Bi₄LaAl₇O₁₈ (space group P2, no. 3) by ML-r2SCAN+U → shear modulus 70 GPa
La₃Pd₂Ga₃ (space group P6̄2m, no. 189) by ML-r2SCAN meta-GGA → shear modulus 21.9 GPa
Pt₄Mn₃ (space group I4/mmm, no. 139) by ML-r2SCAN meta-GGA → shear modulus 81 GPa
Ba₂MgPd (space group R3m, no. 160) by ML-r2SCAN+rVV10 → shear modulus 5.0 GPa
Rb₂CdSiSe₄ (space group I4̄2m, no. 121) by ML-r2SCAN+rVV10 → shear modulus 14.6 GPa
Sr₃Ca₄Sn₃C₂ (space group Cmmm, no. 65) by ML-r2SCAN meta-GGA → shear modulus 29.5 GPa
Cs5Ca3Hf4Sc2Bi2O24 (space group P-43m) by ML-r2SCAN meta-GGA → shear modulus 69 GPa
ordered Ta₀.₅Nb₂.₅Mo₂ (space group P4/mmm, no. 123) by ML-r2SCAN meta-GGA → shear modulus 60 GPa
Rb₂Sr₃Cl₈ (space group C2/m, no. 12) by ML-r2SCAN meta-GGA → shear modulus 5.3 GPa
Mg₄CdOS₄ (space group Cmce, no. 64) by ML-r2SCAN+rVV10 → shear modulus 42.6 GPa
Sr₂Al₁₂Cu₁₆Re₉ (space group P1̄, no. 2) by ML-DFT (PBEsol) → shear modulus 69 GPa
Gd₂MgNiO₆ (space group P2₁/c, no. 14) by ML-r2SCAN meta-GGA → shear modulus 90 GPa
Ra₃Sc₄O₉ (space group R3̄m, no. 166) by ML-r2SCAN meta-GGA → shear modulus 67 GPa
La₃₀Ni₃Pd₂Pt₁₀ (space group I4/mcm, no. 140) by ML-r2SCAN meta-GGA → shear modulus 12.9 GPa
Ba₃Ti₂IrO₉ (space group C2, no. 5) by ML-r2SCAN+U → shear modulus 73 GPa
Ti₆InBi (space group Amm2, no. 38) by ML-r2SCAN meta-GGA → shear modulus 47.9 GPa